Surrogate-model predictions

6H SiC (0001)A with a Pd2Si (10-10) (P-62m) overlayer
functional: surrogate r2SCAN+rVV10
remark: this method failed a lab check: work of separation
work of separation: 3.2 J/m²

Nb6C5 (021) (C2/m) with a Mo3B2 (100) (P4/mbm) overlayer
functional: surrogate r2SCAN+rVV10
work of separation: 4.4 J/m²

RuAs2 (010) (Pnnm) with a MnF2 (100) (P42/mnm) overlayer
functional: surrogate r2SCAN+rVV10
work of separation: 0.5 J/m²

ZnSe (110) (F-43m) with an YSi2 (103) (I41/amd) overlayer
functional: surrogate r2SCAN+rVV10
remark: this method failed a lab check: work of separation
work of separation: 0.6 J/m²

V2C (110) (Pbcn) with a BaNbO3 (110) (Pm-3m) overlayer
functional: surrogate r2SCAN+rVV10
work of separation: 2.8 J/m²

P63/mmc WB2(0001) on Pm-3m NdHg(100)
functional: surrogate r2SCAN+rVV10
work of separation: 3.5 J/m²

BaSi2O5 (100) (Pnma) with an AcCl3 (10-10) (P63/m) overlayer
functional: surrogate r2SCAN+rVV10
work of separation: 0.7 J/m²

Te (10-10) (P3121) with a RuB2 (100) (Pmmn) overlayer
functional: surrogate r2SCAN+rVV10
remark: this method failed a lab check: work of separation
work of separation: 1.6 J/m²

KAuO2 (001) (Pmmm) with a W2C (101) (Pbcn) overlayer
functional: surrogate r2SCAN+rVV10
remark: this method failed a lab check: work of separation
work of separation: 0.4 J/m²

P63/mmc Tb(0001) on I4/mmm NbPd3(112)
functional: surrogate r2SCAN+rVV10
work of separation: 3.5 J/m²

TaSe3 (001) (P21/m) with an AuSn (10-11) (P63/mmc) overlayer
functional: surrogate r2SCAN+rVV10
work of separation: 0.8 J/m²

Cmcm BaPd(010) on P42/mnm TiO2(100)
functional: surrogate r2SCAN+rVV10
remark: this method failed a lab check: work of separation
work of separation: 1.2 J/m²

I4/mcm Fe2B(001) on Fm-3m Ir(100)
functional: surrogate r2SCAN+rVV10
work of separation: 5.7 J/m²

K (100) (Im-3m) with a Nb3Au (100) (Pm-3n) overlayer
functional: surrogate r2SCAN+rVV10
work of separation: 1.2 J/m²

Ni3Se2 (01-12) (R32) with a LuMg (110) (Pm-3m) overlayer
functional: surrogate r2SCAN+rVV10
work of separation: 2.8 J/m²

Cd(0001) on B-ended TaB2(0001) (aluminium diboride structure)
functional: surrogate r2SCAN+rVV10
remark: this method has passed no lab check, and failed one on pairs that react
work of separation: 1.5 J/m²

Co2MnAl (100) (Fm-3m) with a Lu (10-10) (P63/mmc) overlayer
functional: surrogate r2SCAN+rVV10
work of separation: 3.8 J/m²

P63/mmc Ta2AlC(0001) on P63/mmc Zn(0001)
functional: surrogate r2SCAN+rVV10
work of separation: 3.4 J/m²

ThN (100) (Fm-3m) with a NiB (111) (Cmcm) overlayer
functional: surrogate r2SCAN+rVV10
work of separation: 2.7 J/m²

Cu2GeTe3 (010) (Imm2) with a MoB2 (10-11) (R-3m) overlayer
functional: surrogate r2SCAN+rVV10
work of separation: 2.1 J/m²

HfB2 (11-20) (P6/mmm) with a Na (110) (Im-3m) overlayer
functional: surrogate r2SCAN+rVV10
work of separation: 1.6 J/m²

LaAlO3 (10-14) (R-3c) with an YAlO3 (100) (Pnma) overlayer
functional: surrogate r2SCAN+rVV10
work of separation: 4 J/m²

TiC (100) (Fm-3m) with a TbHg (110) (Pm-3m) overlayer
functional: surrogate r2SCAN+rVV10
work of separation: 2.3 J/m²

Cu2GeSe3 (010) (Cc) with a CuBr (110) (F-43m) overlayer
functional: surrogate r2SCAN+rVV10
work of separation: 0.6 J/m²

WSe2 (0001) (P63/mmc) with a V8N (100) (P42/mnm) overlayer
functional: surrogate r2SCAN+rVV10
remark: this method failed a lab check: work of separation
work of separation: 1.5 J/m²

Fd-3m LuIr2(111) on I4/mmm Pt2Si(101)
functional: surrogate r2SCAN+rVV10
work of separation: 3.5 J/m²

MoS2 (0001) (P63/mmc) with an InP (100) (F-43m) overlayer
functional: surrogate r2SCAN+rVV10
work of separation: 0.3 J/m²

BiInO3 (100) (Pna21) with a VN (100) (Fm-3m) overlayer
functional: surrogate r2SCAN+rVV10
remark: this method failed a lab check: work of separation
work of separation: 1.3 J/m²

Li2Se (110) (Fm-3m) with a BaHfN2 (001) (P4/nmm) overlayer
functional: surrogate r2SCAN+rVV10
work of separation: 0.7 J/m²

AgLaOS (102) (P4/nmm) with an Ir (100) (Fm-3m) overlayer
functional: surrogate r2SCAN+rVV10
remark: this method failed a lab check: work of separation
work of separation: 2 J/m²

Au (100) (Fm-3m) with a ZrTe3 (001) (P21/m) overlayer
functional: surrogate r2SCAN+rVV10
work of separation: 1.1 J/m²

Os (0001)/CaWO4 (001) (scheelite type)
functional: surrogate r2SCAN+rVV10
remark: this method failed a lab check: a work of adhesion's change between two substrates
work of separation: 0.9 J/m²